Estimates, from a fitted model

# ML-estimated atomic volume [Å³]; ML-estimated ΔH_f [eV/atom]
rubidium uranium molybdenum oxide (Rb6UMo4O18) 18.55, -2.36
rubidium uranium palladium telluride (Rb2UPd3Te6) 30.7, -0.77
intermetallic Al0.95Th0.05 18.00, -0.10
CaNp2F9 13.92, -4.05
Na2UBr4O2 26.4, -2.09
ThAu2Sn2 23.0, -0.54
intermetallic In13Th4U3 26.3, -0.36
NaNpK2SO7 15.10, -2.40